Approximate values: calculated results with some random noise added.

The approximate hybrid DFT (HSE06) value of the metastable (+3/+2) charge transition level above the VBM for C_O-Cl_O in monoclinic ZrO2 (remark: a level of C_O–Cl_O may be missing) is about 2.91 eV.
For the metastable (+2/+1) charge transition level above the VBM of N_O-H_i in m-HfO2, approximate DFT (r2SCAN) yields 1.02 eV.
With the approximate hybrid DFT (HSE06) functional, the metastable (0/−1) charge transition level above the VBM for a vacancy of Si next to interstitial H in Si2N2O (Cmc21) (remark: the host may rearrange around v_Si–H_i(0); the host may rearrange around v_Si–H_i(-1); v_Si–H_i(0) may not be converged) works out to about 2.18 eV.
Our approximate hybrid DFT (HSE06) estimate of the metastable (+1/0) charge transition level above the VBM for Mg on Hf's site next to a vacancy of O in HfO2 (Pca21) is 0.97 eV.
Modelling C on B's site in BN (F-43m) with approximate DFT (r2SCAN), one finds that the metastable (+1/0) charge transition level above the VBM is 4.24 eV.
Note that the approximate DFT (r2SCAN) metastable (−2/−3) charge transition level above the VBM for Ca_Hf-Lu_Hf in monoclinic HfO2 is about 0.36 eV.
System: Nb_Zr-Sr_Zr in monoclinic ZrO2 (P2_1/c, monoclinic) (remark: the host may rearrange around Nb_Zr–Sr_Zr(+1)); functional: approximate DFT (r2SCAN); metastable (+1/0) charge transition level above the VBM: 0.10 eV.
Based on approximate DFT (r2SCAN), the metastable (+3/+2) charge transition level above the VBM for C on Al's site next to C on O's site in alpha-Al2O3 (R-3c) (remark: a level of C_Al–C_O may be missing) is estimated at 2.9 eV.
For the metastable (+1/0) charge transition level above the VBM of P_C-Si_C in C (Fd-3m, cubic), approximate hybrid DFT (HSE06) yields about 4.45 eV.
We consider C_O-C_O in o-HfO2 (Pca2_1, orthorhombic) (remark: the host may rearrange around C_O–C_O(+8); C_O–C_O(+8) may not be converged; a level of C_O–C_O may be missing), for which the approximate hybrid DFT (HSE06) metastable (+8/+7) charge transition level above the VBM is about 2.11 eV.
If approximate DFT (r2SCAN) is used for C_O-Mg_Hf in monoclinic HfO2 (remark: the host may rearrange around C_O–Mg_Hf(+4); C_O–Mg_Hf(+4) may not be converged), the resulting metastable (+4/+3) charge transition level above the VBM is about 2.5 eV.
Property: metastable (+1/0) charge transition level above the VBM; system: Zr_Si-Cu_i in α-quartz SiO2 (P3_221, trigonal); approximate hybrid DFT (HSE06) value: 5.73 eV.
Entry for P_Te-H_i in ZnTe: approximate DFT (r2SCAN) metastable (−1/−2) charge transition level above the VBM = about 1.09 eV.
For a system consisting of Cl on O's site next to F on O's site in monoclinic ZrO2 (P21/c), the approximate PBE0 metastable (−1/−2) charge transition level above the VBM is 5.45 eV.
Note on Ba_Hf in m-HfO2: metastable (−1/−2) charge transition level above the VBM with approximate hybrid DFT (HSE06) is about 1.2 eV.
